Surrogate-model predictions

{"compound": "beta-Si3N4", "space_group": "P63/m", "system": "nearest-neighbor pair of a tin atom occupying a silicon site and germanium in place of one silicon atom", "method": "ML-predicted HSE06", "binding energy in the neutral charge state [eV]": -0.09}
{"compound": "h-BN", "space_group": "P63/mmc", "system": "C on N's site next to Mg on B's site", "method": "estimated HSE06", "binding energy (positive if they attract) (C_N(0) + Mg_B(+1) → C_N–Mg_B(+1)) [eV]": 1.3}
{"compound": "zinc-blende ZnSe", "space_group": "F-43m", "system": "nearest-neighbor pair of a H atom at an interstitial site and an O_Se substitution", "method": "surrogate HSE06", "binding energy associated with O_Se(0) + H_i(-1) → O_Se–H_i(-1) [eV]": 0.62}
{"compound": "periclase (MgO)", "system": "Cu interstitial next to interstitial F", "method": "surrogate HSE06", "defect-pair binding energy for Cu_i(-1) + F_i(-1) → Cu_i–F_i(-2) [eV]": 0.11}
{"compound": "wurtzite AlN", "system": "Te at a site normally held by N and Sc substituting for Al side by side", "method": "surrogate HSE06", "remark": "shallow levels aren't counted", "transition level above valence band (+2/+1) [eV]": 0.82}
{"compound": "bixbyite In2O3", "system": "interstitial F next to interstitial O", "method": "ML-predicted HSE06", "remark": "shallow levels aren't counted", "(+1/0) level measured from the valence band maximum [eV]": 1.03}
{"compound": "monoclinic ZrO2", "system": "Si on O's site next to interstitial Na", "method": "ML-HSE06", "complex binding energy for total charge +5 [eV]": -0.25}
{"compound": "hafnon, HfSiO4", "system": "interstitial Ar in charge state 0", "method": "ML-HSE06", "hopping barrier for long-range diffusion [eV]": 0.22}
{"compound": "CuAu-I ordered InGaAs2", "space_group": "P-4m2", "system": "Ti substituting for In and Sn substituting for In side by side, an ordered alloy", "method": "ML-estimated HSE06", "pair binding energy (Sn_In(+1) + Ti_In(+1) → Sn_In–Ti_In(+2)) [eV]": -0.27}
{"compound": "wurtzite GaN", "system": "C on Ga's site next to interstitial Ga", "method": "ML-estimated HSE06", "remark": "shallow levels aren't counted", "thermodynamic charge transition level (+2/+1) from the valence band [eV]": 2.48}
{"compound": "InGaZnO4", "space_group": "P2/m", "system": "1NN complex of a single Zn vacancy with one Ba atom in place of a host In atom, an ordered alloy", "method": "ML-estimated HSE06", "pair binding energy for a Fermi level at the conduction band's bottom [eV]": -0.31}
{"compound": "zinc-blende GaP", "system": "single Mn atom replacing Ga paired with Te substituting for P at nearest-neighbour distance", "method": "ML-predicted HSE06", "complex binding energy for total charge +1 [eV]": 0.39}
{"compound": "4H-SiC", "system": "K_Si-Fe_i complex", "method": "estimated HSE06", "equilibrium binding energy at mid-gap [eV]": 2.2}
{"compound": "zinc-blende ZnTe", "system": "Sn_int carrying total charge 0", "method": "ML-predicted r2SCAN", "migration barrier [eV]": 0.72}
{"compound": "bixbyite Y2O3", "system": "Co atom at an interstitial site carrying total charge -1", "method": "estimated HSE06", "migration barrier [eV]": 1.2}
{"compound": "bixbyite Sc2O3", "system": "As_O with a neighbouring V_O carrying total charge +3", "method": "ML-predicted r2SCAN", "migration barrier [eV]": 2.1}
{"compound": "diamond cubic Si", "system": "nearest-neighbor pair of a Cr interstitial and Se replacing a Si atom", "method": "estimated HSE06", "remark": "shallow levels aren't counted", "ε(+1/0) referenced to the valence band edge [eV]": 1.03}
{"compound": "fluorite CaF2", "system": "nearest-neighbor pair of a Cl_i interstitial and a Nb atom occupying a Ca site", "method": "surrogate HSE06", "remark": "shallow levels aren't counted", "ε(-1/-2) − E_V [eV]": 8.99}
{"compound": "WS2", "space_group": "P63/mmc", "system": "migration of interstitial Sb, bulk 2H, charge 0", "method": "ML-predicted r2SCAN", "long-range migration barrier [eV]": 0.99}
{"compound": "alpha-Al2O3", "space_group": "R-3c", "system": "N on O's site next to Sr on Al's site", "method": "estimated HSE06", "remark": "shallow levels aren't counted", "(-1/-2) level measured from the valence band maximum [eV]": 4.21}
{"compound": "cuprite (Cu2O)", "system": "nearest-neighbour configuration of the Hf_Cu substitutional defect and the Fe_i defect", "method": "surrogate HSE06", "pair binding energy at total charge 0 [eV]": 0.76}
{"compound": "monoclinic HfO2", "system": "complex of carbon in place of one oxygen atom and a sodium atom occupying a hafnium site", "method": "ML-HSE06", "remark": "shallow levels aren't counted", "+1/0 level, VBM-referenced [eV]": 3.35}
{"compound": "zinc-blende SiGe", "space_group": "F-43m", "system": "1NN complex of the H interstitial with interstitial Cu, an ordered alloy", "method": "surrogate HSE06", "binding energy (positive if they attract) (between neutral defects) [eV]": 1.78}
{"compound": "β-Ga2O3", "space_group": "C2/m", "system": "B_Ga-C_Ga complex", "method": "estimated HSE06", "remark": "shallow levels aren't counted", "(+2/+1) level measured from the valence band maximum [eV]": 0.83}
{"compound": "rhombohedral LaAlO3", "space_group": "R-3c", "system": "Re on Al's site next to interstitial Mn", "method": "estimated HSE06", "binding energy (positive if they attract) (Re_Al(-1) + Mn_i(-1) → Re_Al–Mn_i(-2)) [eV]": 0.84}
{"compound": "TaC", "space_group": "Fm-3m", "system": "Au(C) diffusing via V(C), rock-salt", "method": "surrogate r2SCAN", "migration barrier [eV]": 3.97}
{"compound": "zinc-blende GaAs", "system": "Ge on the Ga sublattice adjacent to a single Si atom replacing As", "method": "surrogate HSE06", "charge-conserving binding energy for Ge_Ga(+1) + Si_As(-1) → Ge_Ga–Si_As(0) [eV]": 0.58}
{"compound": "cubic GaSb", "system": "Si_Sb-Cr_i pair", "method": "estimated HSE06", "charge-conserving binding energy for Si_Sb(-1) + Cr_i(0) → Si_Sb–Cr_i(-1) [eV]": 0.2}
{"compound": "sinoite (Si2N2O)", "system": "Te on N's site next to Zn on Si's site", "method": "ML-predicted HSE06", "remark": "shallow levels aren't counted", "(-1/-3) level measured from the valence band maximum [eV]": 6.26}
{"compound": "rutile SnO2", "space_group": "P42/mnm", "system": "nearest-neighbor pair of a Te_O substitution and niobium at a tin site", "method": "surrogate HSE06", "remark": "shallow levels aren't counted", "+7/+5 transition level relative to the CBM (downward) [eV]": 2.56}
{"compound": "2H-WSe2", "system": "complex formed by titanium incorporated on the tungsten sublattice and a vanadium interstitial", "method": "ML-estimated DFT-HSE06", "remark": "shallow levels aren't counted", "charge-state transition level (0/+) referenced to the VBM [eV]": 0.16}
{"compound": "α-quartz SiO2", "system": "diffusing Au interstitials carrying total charge 0", "method": "ML-predicted r2SCAN", "migration energy [eV]": 0.3}